Crystal, Functional, Remark, Electron barrier [eV]
Re(10-10) contact to single-layer HfSe2, ML-r2SCAN+rVV10 with HSE06 band edges, this method failed a lab check, 0.34
graphite contact to single-layer BiOI, ML-r2SCAN+rVV10 with HSE06 band edges, this method failed a lab check, -0.15
RuAl(110) contact to single-layer ZrS2, ML-r2SCAN+rVV10 with HSE06 band edges, this method failed a lab check, 0.57
Pd(111) contact to single-layer WSSe (S side down), ML-r2SCAN+rVV10 with HSE06 band edges, this method failed a lab check, 0.90
monolayer MoTe2 on Ti2CCl2, ML-r2SCAN+rVV10 with HSE06 band edges, this method failed a lab check, 0.96
Re(10-10) contact to single-layer GaTe, ML-r2SCAN+rVV10 with HSE06 band edges, this method failed a lab check, 0.86
Cu(111) contact to single-layer PdS2, ML-r2SCAN+rVV10 with HSE06 band edges, this method failed a lab check, 0.58
ZrN(100) contact to single-layer HfS2, ML-r2SCAN+rVV10 with HSE06 band edges, this method failed a lab check, 0.22
monolayer GeSe on Cd(0001), ML-r2SCAN+rVV10 with HSE06 band edges, this method failed a lab check, 0.67
monolayer ZrS3 on As(01-12), ML-r2SCAN+rVV10 with HSE06 band edges, this method failed a lab check, 0.16
NiSi2(110) contact to single-layer α-In2Se3 (tetrahedral In down), ML-r2SCAN+rVV10 with HSE06 band edges, this method failed a lab check, 0.57
NiSi2(111) contact to single-layer GaS, ML-r2SCAN+rVV10 with HSE06 band edges, this method failed a lab check, 0.97
Zr(0001) contact to single-layer PtTe2, ML-r2SCAN+rVV10 with HSE06 band edges, this method failed a lab check, 1.00
ZrN(100) contact to single-layer GaTe, ML-r2SCAN+rVV10 with HSE06 band edges, this method failed a lab check, 0.30
monolayer MoS2 on AuIn2(111), ML-r2SCAN+rVV10 with HSE06 band edges, this method failed a lab check, 0.42
Td-MoTe2 contact to single-layer GeSe, ML-r2SCAN+rVV10 with HSE06 band edges, this method failed a lab check, 1.50
monolayer ZrS2 on ZrSiS, ML-r2SCAN+rVV10 with HSE06 band edges, this method failed a lab check, 0.28
monolayer HfS2 on Os(10-10), ML-r2SCAN+rVV10 with HSE06 band edges, this method failed a lab check, 0.56
Pd(100) contact to single-layer BiOBr, ML-r2SCAN+rVV10 with HSE06 band edges, this method failed a lab check, -0.23
monolayer GeSe on PdBi2, ML-r2SCAN+rVV10 with HSE06 band edges, this method failed a lab check, 0.73
Ti2CCl2 contact to single-layer WSSe (S side down), ML-r2SCAN+rVV10 with HSE06 band edges, this method failed a lab check, 0.72
Re(10-10) contact to single-layer PtS2, ML-r2SCAN+rVV10 with HSE06 band edges, this method failed a lab check, 1.82
Ir(111) contact to single-layer WSSe (Se side down), ML-r2SCAN+rVV10 with HSE06 band edges, this method failed a lab check, 1.15
NbS2 contact to single-layer MoSSe (S side down), ML-r2SCAN+rVV10 with HSE06 band edges, this method failed a lab check, 1.55
monolayer ZrS2 on CoSi2(111), ML-r2SCAN+rVV10 with HSE06 band edges, this method failed a lab check, 0.40
monolayer ZrNCl on In(101), ML-r2SCAN+rVV10 with HSE06 band edges, this method failed a lab check, 0.16
W(100) contact to single-layer WSe2, ML-r2SCAN+rVV10 with HSE06 band edges, this method failed a lab check, 0.70
Sc(10-10) contact to single-layer h-BN, ML-r2SCAN+rVV10 with HSE06 band edges, this method failed a lab check, 1.56
IrO2(110) contact to single-layer PdS2, ML-r2SCAN+rVV10 with HSE06 band edges, this method failed a lab check, 1.14
PtTe contact to single-layer WSSe (Se side down), ML-r2SCAN+rVV10 with HSE06 band edges, this method failed a lab check, 1.44
NbSe2 contact to single-layer HfS2, ML-r2SCAN+rVV10 with HSE06 band edges, this method failed a lab check, 0.83
monolayer SnSe on Pb(111), ML-r2SCAN+rVV10 with HSE06 band edges, this method failed a lab check, 0.59